Machine-learning estimates, not calculations

InGaZnO4 (P2/m), complex of a Ga-on-Zn antisite defect and Na replacing Zn (GaZn–NaZn), an ordered alloy; ML-hybrid DFT (HSE06); pair binding energy for neutral defects (positive means attraction) 3.04 eV
rutile SnO2 (P42/mnm), complex of a Sn vacancy defect and the Li interstitial (Vac_Sn–Li_i); estimated hybrid DFT (HSE06); pair binding energy for (Vac_Sn–Li_i)⁰ from Vac_Sn⁻ + Li_i⁺ (positive means attraction) 1.9 eV
wurtzite GaN, complex of Ge replacing Ga and the Li interstitial (Ge_Ga–Li_i); ML-hybrid DFT (HSE06); pair binding energy for (Ge_Ga–Li_i)⁰ from Ge_Ga⁺ + Li_i⁺ + 2 e⁻ (positive means attraction) -0.47 eV
alpha-quartz SiO2 (P3221), Cd on Si's site next to interstitial H; ML-hybrid DFT (HSE06) (remark: shallow levels aren't counted); (0/+) donor level above the valence band 0.79 eV
monoclinic ZrO2, complex of Y replacing Zr and the Fe interstitial (Y_Zr–Fe_i); estimated hybrid DFT (HSE06); pair binding energy for (Y_Zr–Fe_i)²⁺ from Y_Zr⁻ + Fe_i³⁺ (positive means attraction) 0.83 eV
monoclinic Ga2O3, complex of N replacing O and Na replacing Ga (NO–NaGa); ML-predicted hybrid DFT (HSE06) (remark: shallow levels aren't counted); (2+/3+) triple donor level below the conduction band 2.79 eV
Si2N2O (Cmc21), complex of an O-on-N antisite defect and W replacing Si (ON–WSi); estimated hybrid DFT (HSE06); pair binding energy for Fermi level in the middle of the gap (positive means attraction) 1 eV
4H-SiC, Ta interstitial migration, q = +1; ML-estimated DFT (r2SCAN); migration barrier 2.25 eV